* AgPr2(CN2)2F3 (space group C2/c): ML-r2SCAN static k value 12
* Si6S11(SH)2 (space group C2/m, No. 12): ML-r2SCAN static k value 4.9
* LaCrS3 (space group Pnma, No. 62): ML-r2SCAN static k value 20
* CaAlF6 (space group P-1): ML-r2SCAN+U and HSE06 static k value 7
* ThSiC2 (space group I-42d, No. 122): ML-r2SCAN static k value 34
* NaMgGaSe3 (space group Cm): ML-r2SCAN and r2SCAN+rVV10 static k value 8
* ZrVN3 (space group P63, No. 173): ML-r2SCAN static k value 39
* CdHgS4 (space group P21/c): ML-HSEsol static k value 14
* Sr6Mg9Nb10O40 (space group P-1, No. 2): ML-r2SCAN+rVV10 static k value 24
* KLa5Zn2TeO9 (space group P212121, No. 19): ML-r2SCAN static k value 22
* LiCaSb (space group Pnma, No. 62): ML-r2SCAN and r2SCAN+rVV10 static k value 16
* AuAlSeS (space group I212121, No. 24): ML-HSE06+D3 static k value 8